Estimates for ideal, clean interfaces

NiS(022̄1) covered by CuS₂(110)
functional: ML-estimated r2SCAN+rVV10
work of separation: 0.98 J/m²

NaInS₂(101̄1) covered by Mo(110)
functional: ML-estimated r2SCAN+rVV10
remark: this method failed a lab check: work of separation
work of separation: 2.13 J/m²

KrF₂(112) covered by ZrGe₂(021)
functional: ML-estimated r2SCAN+rVV10
remark: this method failed a lab check: work of separation
work of separation: 2.83 J/m²

P21/c LaTaO4(001) on P63mc AlN(11-20)
functional: ML-estimated r2SCAN+rVV10
work of separation: 1.46 J/m²

cubic NbN(100) covered by CuSe₂(010)
functional: ML-estimated r2SCAN+rVV10
work of separation: 1.38 J/m²

BAs(100) covered by CsPbF₃(100)
functional: ML-estimated r2SCAN+rVV10
work of separation: 0.49 J/m²

ZrSe₃(001) covered by HfRu(100)
functional: ML-estimated r2SCAN+rVV10
remark: this method failed a lab check: work of separation
work of separation: 3.26 J/m²

Pm-3m LaPd3(111) on I4/mmm Ba4As2O(001)
functional: ML-estimated r2SCAN+rVV10
remark: this method failed a lab check: work of separation
work of separation: 1.31 J/m²

PbTe(100) covered by In(001)
functional: ML-estimated r2SCAN+rVV10
remark: this method failed a lab check: work of separation
work of separation: 0.57 J/m²

Fd-3m LaRh2(111) on Cmcm BaPd(010)
functional: ML-estimated r2SCAN+rVV10
work of separation: 1.52 J/m²

BiTaO₄(010) covered by ZnAl₂O₄(111)
functional: ML-estimated r2SCAN+rVV10
work of separation: 2.29 J/m²

Sb(0001)/tetragonal zirconia-structured ZrO₂(001) interface
functional: ML-estimated r2SCAN+rVV10
remark: this method failed a lab check: a work of adhesion's change between two substrates
work of separation: 0.35 J/m²

K₂HgO₂(001) covered by Ir₃Ge₇(100)
functional: ML-estimated r2SCAN+rVV10
remark: this method failed a lab check: work of separation
work of separation: 0.63 J/m²

Mo(110)/C-terminated Ti₃AlC(111) interface
functional: ML-estimated r2SCAN+rVV10
remark: this method has passed no lab check, and failed one on pairs that react
work of separation: 5.39 J/m²

Ir(100) covered by Ta₃Al₂C(100)
functional: ML-estimated r2SCAN+rVV10
work of separation: 5.47 J/m²

P63/mmc Mg(10-10) on Pnma Pt2Ge3(100)
functional: ML-estimated r2SCAN+rVV10
work of separation: 2.4 J/m²

La₂O₂Te(102) covered by InI(111)
functional: ML-estimated r2SCAN+rVV10
work of separation: 0.56 J/m²

MoB₂(101̄4) covered by TiGe₂(111)
functional: ML-estimated r2SCAN+rVV10
work of separation: 2.46 J/m²

Fm-3m Cu(110) on P63/mmc Ti3Al(10-10)
functional: ML-estimated r2SCAN+rVV10
work of separation: 3.42 J/m²

I4/mcm Nb5Si3(100) on Pnma Sr3SiO(010)
functional: ML-estimated r2SCAN+rVV10
remark: this method failed a lab check: work of separation
work of separation: 1.68 J/m²

SrMg₂As₂(101̄1) covered by Ga₂Te₅(100)
functional: ML-estimated r2SCAN+rVV10
work of separation: 0.38 J/m²

V₂O₅(001) covered by YF₃(010)
functional: ML-estimated r2SCAN+rVV10
work of separation: 0.16 J/m²

Ag₂SiS₃(001) covered by NbC(100)
functional: ML-estimated r2SCAN+rVV10
remark: this method failed a lab check: work of separation
work of separation: 0.92 J/m²

hexagonal MoS₂(0001) covered by Na₄OI₂(001)
functional: ML-estimated r2SCAN+rVV10
work of separation: 0.24 J/m²